Machine-learning estimates, not calculations

Formula  Functional  Remark  Work of separation [J/m^2]
P21/c BaO2H2(001) on F-43m ZnS(111)B  estimated r²SCAN+rVV10  -  1
Pm-3m PrMg(100) on Cmcm LaRh(010)  estimated r²SCAN+rVV10  -  1.7
Ti2O(0001) [P-3m1] on top of Pd4Se(100) [P-42_1c]  estimated r²SCAN+rVV10  -  5.5
Im-3m Li(110) on Fm-3m RaF2(111)  estimated r²SCAN+rVV10  this method failed a lab check: work of separation  0.5